# Values estimated by a neural network for known or invented materials (not simulated directly)

Within ML-r2SCAN+rVV10 with HSE06 band edges, an I4/mmm WSi<sub>2</sub>(001)/Pnma ScAlO<sub>3</sub>(100) Schottky contact (remark: this method failed a lab check) is found to have an electron Schottky barrier of 2.05 eV.
Within ML-r2SCAN+rVV10 with HSE06 band edges, an Im-3m Na(100)/I4/mmm Ca<sub>4</sub>Bi<sub>2</sub>O(001) Schottky contact (remark: this method failed a lab check) is found to have an electron Schottky barrier of 0.16 eV.